crystal	space group	system	functional	remark	result
La2CuAl5	Cmcm	-	ML-r2SCAN meta-GGA	-	lowest-energy plasmon 13.2 eV
ZrGe2Pb6F24	Pnma	-	ML-r2SCAN meta-GGA	-	vibrational part of the static dielectric constant 19.3
La10Sn3Sb3	P-62m	-	ML-r2SCAN meta-GGA	-	lowest bare plasma energy over all polarisations 1.59 eV
film of W(110) on B2O3(01−11) (trigonal boria structure)	-	-	ML-r2SCAN+rVV10	this method failed a lab check	contact angle 145 deg
Zr3MnNi8	R3m	-	ML-r2SCAN meta-GGA	-	mean interband ε″ (800–2500 nm) 58.9
LaYHf2F14	P41, tetragonal	-	ML-r2SCAN+U	-	c-axis hole mass mh,c 15.1 m0
B2PN	I-42d, tetragonal	-	ML-DD-r2SCANH	-	DD-r2SCANH minimum direct gap minus fundamental gap 0.261 eV
Ni2Ag6W3	P63/mmc, hexagonal	-	ML-r2SCAN meta-GGA	-	absorption cross section per unit volume of a small sphere in water from 700 to 1350 nm 3.90 μm²/μm³
RaAgScSe2S	Cmcm, orthorhombic	-	ML-r2SCAN meta-GGA	-	universal anisotropy index (5G_V/GR + KV/KR − 6) 0.229
CaBaAl	Pnma, orthorhombic	-	ML-r2SCAN meta-GGA	-	unscreened intraband plasma energy 1.94 eV
SrCuSF	P4/nmm	-	ML-r2SCAN meta-GGA	-	ratio of bulk to shear moduli (K/G) 2.02
Ac2Y2Se3S3(01-12) surface	R-3c, rhombohedral	from the bulk band edges	ML-r2SCAN+rVV10	-	electron affinity 3.15 eV
amorphous Fe38Co28B22Si12	-	-	ML-r2SCAN meta-GGA	a learned potential made the glass	⟨CN⟩ 12.0
Y3Ag4Zn4	Immm	-	ML-r2SCAN meta-GGA	-	R(650 nm) 73.6 %
KRbLa4Te3O4	P-1	-	ML-r2SCAN meta-GGA	-	predicted dE_g^dir/d ln V 0.02 eV
LiCeClF4	C2/m, monoclinic	-	ML-r2SCAN shifted to the HSE06 gap	-	refractive index extrapolated to infinite wavelength 1.84